ML estimates for possibly hypothetical materials (not first-principles results):

non-crystalline Si₀.₈₆Zr₀.₁₄ON₀.₆₇ by ML-r²SCAN with HSE06's shift (remark: a learned potential made the glass; this method failed a lab check) → predicted Tauc bandgap Eg 3.94 eV
ZnSe(001) with a GdB₆ overlayer by ML-r²SCAN with HSE06 band edges (remark: this method failed a lab check; 4f levels left out) → n-SBH 0.64 eV